Values estimated by a neural network

bilayer VRuTe4 was studied in ML-r2SCAN+rVV10 (remark: this method failed a lab check), where its interlayer separation energy equals 0.383 J/m2.